At the ML-r2SCAN+U+rVV10 on a learned potential's paths level, diffusion of interstitial Na in K3Na3MnCl8 (R-3m) (ion charge: 2, path: the easiest) shows an Em of 0.5 eV. According to ML-r2SCAN on a learned potential's paths, B vacancy migration in hafnium monoboride (HfB) (Pnma) (path: the easiest) has an Em of 2.2 eV. At the ML-r2SCAN on a learned potential's paths level, S vacancy migration in Na2CaUS4 (I-4m2) (ion charge: -2, path: the easiest) shows an Em of 1.1 eV. At the ML-r2SCAN on a learned potential's paths level, Pt vacancy migration in Pt7Ag (Fm-3m) (path: the easiest) shows an Em of 1.3 eV. At the ML-HSE06 on a learned potential's paths level, diffusion of interstitial Ag in silver metaborate (AgBO2) (I-42d) (ion charge: 1, path: the easiest) shows an Em of 0.2 eV. According to ML-r2SCAN on a learned potential's paths, Ga vacancy migration in Ga3O3(NbO4) (R3m) (ion charge: 3, path: the easiest) has an Em of 1.1 eV. According to ML-r2SCAN on a learned potential's paths, Y migration by the vacancy mechanism in YSb (F-43m) (charge: 3, path: the easiest) has an Em of 0.8 eV. According to ML-HSE06 on a learned potential's paths, diffusion of interstitial S in zinc sulfide (ZnS) (F-43m) (path: the easiest) has an Em of 0.4 eV. According to ML-r2SCAN+rVV10 on a learned potential's paths, diffusion of interstitial Zn in ordered Zn0.5Cd0.5Te (R3m) (ion charge: 2, path: the easiest) has an Em of 0.6 eV. At the ML-HSE06 on a learned potential's paths level, Te migration by the interstitial mechanism in Cd5TeSe4 (P3m1) (charge: 2, path: the easiest) shows an Em of 0.3 eV. At the ML-r2SCAN on a learned potential's paths level, Zr vacancy migration in Zr2ZnC (P63/mmc) (path: the easiest) shows an Em of 1.9 eV. According to ML-r2SCAN on a learned potential's paths, S vacancy migration in lanthanum monosulfide (LaS) (Fm-3m) (path: the easiest) has an Em of 2.4 eV. According to ML-r2SCAN on a learned potential's paths, P vacancy migration in Ho2Mn12P7 (P-6) (path: the easiest) has an Em of 1.1 eV. According to ML-r2SCAN+rVV10 on a learned potential's paths, diffusion of interstitial Se in CdMnSe2 (R3m) (path: the easiest) has an Em of 0.3 eV. At the ML-r2SCAN on a learned potential's paths level, K vacancy migration in K2TaNbO6 (R3) (ion charge: 1, path: the easiest) shows an Em of 0.9 eV. At the ML-r2SCAN on a learned potential's paths level, H vacancy migration in Zn2(PO4)H (C2/c) (ion charge: -1, path: the easiest) shows an Em of 0.9 eV. At the ML-r2SCAN on a learned potential's paths level, diffusion of interstitial Cu in CuPt (Fm-3m) (path: the easiest) shows an Em of 0.3 eV. At the ML-HSE06 on a learned potential's paths level, In migration by the interstitial mechanism in InAsSe3 (P-1) (charge: 3, path: the easiest) shows an Em of 0.7 eV. At the ML-r2SCAN on a learned potential's paths level, Y vacancy migration in BaY2SnSe6 (P-62m) (ion charge: 2, path: the easiest) shows an Em of 1.3 eV. At the ML-r2SCAN on a learned potential's paths level, diffusion of interstitial Pb in Pb2WPdO6 (I4mm) (ion charge: 2, path: the easiest) shows an Em of 0.2 eV. According to ML-r2SCAN on a learned potential's paths, diffusion of interstitial Se in BeAl10Pd5Se17 (I-43m) (path: the easiest) has an Em of 0.6 eV. At the ML-HSE06 on a learned potential's paths level, Sn vacancy migration in Sn2V2O7 (Fdd2) (ion charge: 2, path: the easiest) shows an Em of 1.6 eV. At the ML-r2SCAN+rVV10 on a learned potential's paths level, F vacancy migration in manganese(II) fluoride (MnF2) (Pnma) (ion charge: -1, path: the easiest) shows an Em of 0.2 eV. At the ML-r2SCAN on a learned potential's paths level, diffusion of interstitial Al in Ca3Al2N4 (P4/n) (ion charge: 2, path: the easiest) shows an Em of 1.0 eV.